Predictions of a model fitted to DFT (not calculations):

ML-r2SCAN on a learned potential's paths gives migration of the O vacancy in protactinium(V) oxide (Pa2O5) (No. 12) (ion charge: -2, path: the easiest) a barrier height for migration of 0.60 eV.
ML-DFT (r2SCAN) gives LaGaIn5 (No. 123) an estimated electronic band gap of 0.00 eV.
ML-HSE06, on the structure from r2SCAN gives cobalt(III) phosphate (CoPO4) (No. 20) an ε∞ (HSE06) of 3.08.
ML-hybrid DFT (HSE06) gives interstitial P in In6Ga7BiP14 (R3) (remark: further charges may be stable) an acceptor ionization energy (−/0) of 0.63 eV.